an ML model of a dielectric-dependent hybrid + spin-orbit coupling gives the junction between SrHf0.75Ge0.25O3 and K0.5Na0.5SbO3 grown on SrTiO3(001) (remark: this method failed a lab check) a conduction-band offset (K0.5Na0.5SbO3 minus SrHf0.75Ge0.25O3) of -4.04 eV.
ML-r²SCAN gives Ga4Ag4La3(010) in Immm, orthorhombic a surface energy of 1.06 J/m2.
ML-r2SCAN+rVV10 gives BaPd(010) on top of VFeSb(110) (remark: this method failed a lab check) a work of separation of 1.46 J/m2.
ML-r2SCAN with HSE06's shift predicts that amorphous Al75As13Bi12 oxide (remark: a learned potential made the glass; this method failed a lab check) has a predicted Tauc gap of 4.66 eV.
ML-r²SCAN predicts that amorphous SiO2/HfO2 with an oxide layer of 75% Ce and 25% Ge (remark: a learned potential made the glass; this method failed a lab check; the HfO2 is largely crystalline) has a shift in threshold voltage of -0.467 V.
ML-r2SCAN+rVV10 with HSE06 band edges predicts that cubic GeTe(110) with a CsS(101) overlayer has a valence-band offset (CsS minus GeTe) of -0.62 eV.
ML-r2SCAN+rVV10 predicts that a-Si0.59Y0.34Al0.07O1.79 (remark: a learned potential made the glass) has a modulus of elasticity of 86 GPa.
ML-r²SCAN gives MnBaAsF(112) in P4/nmm, tetragonal an ionization potential of 3.45 eV.